Estimates, from a fitted model

Table. ML-estimated average atomic volume [Å³].
AlBiOF = 16.2
KAlP2H2O8 (P21/c, #14) = 11.5
NiH4C6Br2O2 = 14.0
KYbCs4O4 = 26
SeH6C4N2Br (Pca21, #29) = 12.4
Al2DyNi = 17.7
Rh2S2.82Se0.18 = 15.9
Fe0.3Rh1.7O3 = 10.4